Values estimated by a neural network for possibly hypothetical materials (not first-principles results).

## monoclinic LiGaTeS [Cc, no. 9]
ML-HSE06, on the structure from r2SCAN+rVV10 results
high-frequency dielectric constant (HSE06): 5.63

## monoclinic In2AlTe3 [C2/m, no. 12]
ML-r2SCAN results
K_0: 14.3 GPa

## amorphous As26Ge20Sb9Te45
ML-r2SCAN results
remark: a learned potential made the glass
static relative permittivity: 25.7

## trigonal YHfTaO6 [P312, no. 149], Y/Ta site exchange, charge: 0
ML-r2SCAN results
E_f (close antisite pair): 1.88 eV

## K3P(10-10) [P63/mmc] grown on MgI2(0001) [P-3m1]
ML-r2SCAN+rVV10 results
remark: this method failed a lab check
work of interfacial separation: 0.14 J/m²

## a-Se-Ba-Ge (18 at.% Ba and 6 at.% Ge, balance Se)
ML-r2SCAN with HSE06's shift results
remark: a learned potential made the glass; this method failed a lab check
predicted Tauc optical gap: 1.72 eV

## Pd2Ga on Ga2AsSb(001)
ML-r2SCAN results
interfacial energy γ: 0.64 J/m²

## amorphous Mo73Co17P10 oxide
ML-r2SCAN+rVV10 results
remark: a learned potential made the glass
energy of formation ΔE_f: -2.22 eV/atom

## SrPt2O5(SeO3)2 [P-1]
ML-r2SCAN and r2SCAN+rVV10 results
static dielectric constant ε_0: 8.8

## amorphous silicon yttrium strontium aluminum oxide (Si0.35Y0.32Sr0.19Al0.14O1.58)
an ML model of a learned potential results
ρ: 3.84 g cm⁻³

## trigonal Ba6CaNi2W3O18 [P-3m1, no. 164]
ML-r2SCAN results
shear modulus μ: 69 GPa

## 1L-GaSe in contact with ZrN(100)
ML-r2SCAN+rVV10 with HSE06 band edges results
remark: this method failed a lab check
electron injection barrier: 0.47 eV

## triclinic MnCu2S2O4F12(001) [P-1, no. 2], from the bulk band edges
ML-r2SCAN+U+rVV10 results
valence band maximum below the vacuum level: 8.09 eV

## triclinic Ca3AuC [P-1, no. 2]
ML-HSE06 results
predicted band gap: 0.00 eV

## trigonal Sr2Zn2O2TeS [P3m1, no. 156], at 300 kelvin
ML-r2SCAN results
lattice thermal conductivity without isotope scattering: 4.2 W m-1 K-1

## orthorhombic KZnScS3 [Cmcm, no. 63]
ML-r2SCAN and r2SCAN+rVV10 results
electronic contribution to the dielectric constant: 5.00

## BaZrxTi1−xO3 (x = 0.25)/KxAg1−xSbO3 (x = 0.5) heterostructure (substrate: SrTiO3(001))
an ML model of a dielectric-dependent hybrid+SOC results
remark: this method failed a lab check
valence band lineup (BaZr0.25Ti0.75O3 measured from K0.5Ag0.5SbO3): -0.42 eV

## cubic Pt5Co3 [I-43m, no. 217]
ML-PBEsol results
intrinsic resistivity at 300 K: 13.5 uOhm cm

## CoSi2 on AlGaN2(0001)
ML-r2SCAN with HSE06 band edges results
remark: this method failed a lab check
electron injection barrier: 1.44 eV

## BaxSr1−xHfO3 (x = 0.5)/BaxPb1−xHfO3 (x = 0.5) heterostructure (substrate: PbSnO3(001))
an ML model of a dielectric-dependent hybrid+SOC results
remark: this method failed a lab check
valence band lineup (Ba0.5Sr0.5HfO3 measured from Ba0.5Pb0.5HfO3): -0.90 eV

## orthorhombic Sc5Hg2C8 [Immm, no. 71]
ML-r2SCAN results
shear modulus μ: 66 GPa

## tetragonal Mn7InN2 [P4/mmm, no. 123]
ML-r2SCAN results
Drude plasma frequency: 2.99 eV

## orthorhombic Ba(SCN)Cl·H2O [Pnma, no. 62]
ML-r2SCAN+rVV10 results
remark: without LO-TO splitting
highest optical phonon frequency at Γ: 3715 cm^-1

## triclinic Li3In2Te3PPt2S5 [P-1, no. 2]
ML-r2SCAN results
remark: without LO-TO splitting
highest optical phonon frequency at Γ: 511 cm^-1

## triclinic TaFeSb [P1, no. 1], Ge_Sb center, in the growth limit that most favours this defect
ML-r2SCAN with HSE06 band edges results
remark: further charges may be stable
energy of defect formation with the Fermi level at the gap centre: 0.84 eV

## PdGa(110) [P213] deposited on Ga2O3(0001) [R-3c]
ML-r2SCAN+rVV10 with HSE06 band edges results
remark: this method failed a lab check
electron injection barrier: 1.39 eV

## Mg solute in W at 650 K
ML-r2SCAN results
grain boundary segregation free energy: -0.76 eV

## orthorhombic SnMo3S9O2(010) [Cmcm, no. 63], from the bulk band edges
ML-HSE06 results
valence band maximum below the vacuum level: 6.26 eV

## SrYAuSe2S [Pc], Sr on Se's site
ML-r2SCAN with HSE06 band edges results
remark: further charges may be stable
acceptor ionization energy (0/-1): 1.58 eV

## hexagonal Ra2PbTiO6 [P63/mmc, no. 194], Ra vacancy diffusion, ion charge: 2, path: the easiest
ML-HSE06 on a learned potential's paths results
E_m: 3.24 eV

## Tl(0001) on Si3N4(10−10) (β-silicon nitride structure)
ML-r2SCAN+rVV10 with HSE06 band edges results
electron injection barrier: 3.64 eV

## melt-quenched amorphous titanium bismuth lanthanum oxide (Bi/(Ti+Bi+La) = 0.14, La/(Ti+Bi+La) = 0.14)
ML-r2SCAN results
remark: a learned potential made the glass
static relative permittivity: 31.0